Surrogate-model predictions for real and hypothetical materials (not calculations):

[ML-r2SCAN] Ge6Pd20Y3 (space group Fm-3m, No. 225): E_form = -0.69 eV/atom
[ML-r2SCAN] Au2In6SrTi2Zr6 (space group P4/nmm, No. 129): E_form = -0.48 eV/atom